Crystal, Symmetry, System, Method, Remark, Result
ZrRh3(100) on top of YN(100), -, -, ML-r2SCAN+rVV10, this method failed a lab check, work of separation 2.3 J/m^2
MoIr3 on CdS(0001), -, -, ML-DFT-r2SCAN, -, areal energy density of the interface 1.5 J/m^2
Ba2DyV3O7, "Pmmm, No. 47", -, ML-DFT-r2SCAN, 4f levels left out, estimated VBM–CBM gap 0.0 eV
Pbca PdSe2(001) on Pnma SrCaSn(001), -, -, ML-r2SCAN+rVV10, this method failed a lab check, work of separation 1.2 J/m^2
TiCl2 (2L), -, -, ML-r2SCAN+rVV10, this method failed a lab check, work of separation 0.20 J/m^2
Cu(111)/BaSO4(100), -, -, ML-r2SCAN+rVV10 with HSE06 band edges, -, n-type Schottky barrier height 3.3 eV
LiAuGa2Se4, "I-4, No. 82", "neutral Au vacancy (V_Au), Au-rich", ML-DFT-r2SCAN, -, formation energy 0.4 eV
Y4Ni2Zn3, "P2/m, No. 10", -, ML-DFT-r2SCAN, -, rigidity modulus 27 GPa
"InAs0.875Sb0.125/ZnTe heterojunction, coherently strained to (001)-oriented GaSb", -, -, ML-HSE06 with spin–orbit coupling, this method failed a lab check, E_v(InAs0.875Sb0.125) - E_v(ZnTe) 0.2 eV
monolayer GaSe on TiN(100), -, -, ML-r2SCAN+rVV10, -, work of separation without relaxation 0.6 J/m^2
amorphous Zr45Pd35Hf15W5 oxide, -, -, ML-r2SCAN with HSE06's shift, a learned potential made the glass; this method failed a lab check, estimated Tauc-plot optical bandgap 3.7 eV
"AlAs0.25Sb0.75/CdS heterojunction, coherently strained to (110)-oriented InAs0.25Sb0.75", -, -, ML-HSE06 with spin–orbit coupling, this method failed a lab check, E_c(CdS) - E_c(AlAs0.25Sb0.75) -1.1 eV